Surrogate-model predictions (not simulated directly)

[ML-r2SCAN+rVV10] trigonal discandium carbide (0001)/hexagonal LaCu2 (10-11) junction (remark: this method failed a lab check): work of separation = 2.24 J/m²
[ML-r2SCAN+rVV10 with HSE06 band edges] hexagonal Nb3Te4 (10-10)/antifluorite potassium sulfide (111) interface (remark: this method failed a lab check): electron barrier = 0.87 eV
[ML-hybrid DFT (HSE06)] Fe11Cd3Er2O22 in P6_3mc, hexagonal (remark: 4f levels left out): predicted band gap = 1.70 eV
[ML-r2SCAN+rVV10 with HSE06 band edges] Pnma GeSe(100) on Pmn21 Cu2MgSiSe4(010): valence offset (film less substrate) = 0.59 eV
[ML-r2SCAN+U] AgMnRbBrF4 in I4/mmm, tetragonal: hole mass = 1.33 m_e
[ML-DFT-PBEsol] GaIn7La35Ac5N32 in Pmmm, orthorhombic: shear modulus = 50 GPa
[ML-hybrid DFT (HSE06)] TaCa3NaO6 in R-3c, rhombohedral: predicted band gap = 5.55 eV
[ML-r2SCAN with HSE06 band edges] Zr2HfCa3N6 in C2/m, monoclinic, La substituting for Ca (remark: further charges may be stable): transition level above valence band (+1/0) = 1.36 eV
[ML-r2SCAN+rVV10] amorphous ZrHfOx (Zr:Hf = 83:17) (remark: a learned potential made the glass): Young's modulus = 142 GPa
[ML-r2SCAN+rVV10 with HSE06 band edges] trigonal Ti3O (0001)/monoclinic zirconium triselenide (001) interface (remark: this method failed a lab check): electron barrier = -0.13 eV
[ML-DFT (r2SCAN)] Al3Au2Ti(102) surface in P4/mmm, tetragonal: surface energy = 1.25 J/m2
[ML-r2SCAN+rVV10 with HSE06 band edges] rhodium ditelluride contact to single-layer hafnium diselenide (remark: this method failed a lab check): electron barrier = 0.33 eV
[ML-DFT (r2SCAN)] Tc in Ag at 650 K: free energy of segregation to grain boundaries = -0.03 eV
[ML-r2SCAN with HSE06's shift] amorphous La0.52Hf0.36Pb0.12O1.62 (remark: a learned potential made the glass; this method failed a lab check): predicted Tauc gap = 3.94 eV
[ML-DFT (r2SCAN)] Ir alloyed with Zr (T = 650 K): free energy of segregation to grain boundaries = -0.76 eV
[ML-r2SCAN+U] Ti2Fe6WO14 in P3c1: electronic permittivity = 6.89
[ML-DFT (r2SCAN)] Hf4NbIn2Ni6C4N2 in I4/mmm: bulk modulus = 210 GPa
[ML-DFT (r2SCAN)] Mo2Mg10Ba7H46(010) surface in Cmcm, orthorhombic, from the bulk band edges: ionization potential = 5.16 eV
[ML-DFT (r2SCAN)] AuW3Al3TaY in P-3m1, trigonal: formation energy = -0.23 eV/atom
[ML-r2SCAN with HSE06 band edges] FeSi2 in Cmce, Ge on Si's site, in the growth that favours it most (remark: further charges may be stable): formation energy with Fermi level in mid gap = 0.36 eV
[ML-DD-RSH-CAM] CdCu2SiI4 in I-42m, tetragonal, Pt substituting for Cd (remark: further charges may be stable): transition level above valence band (0/-1) = 1.44 eV
[an ML model of a learned potential] amorphous Sc61Si29Sr10 oxynitride with 40% N: density = 3.69 g/cm³
[ML-r2SCAN+rVV10] RaAl2S4 in I422: electron effective mass = 0.47 m_e
[ML-DFT (r2SCAN)] PtPd4Nb in Cmmm, orthorhombic: resistivity at 300 K = 16.8 μΩ cm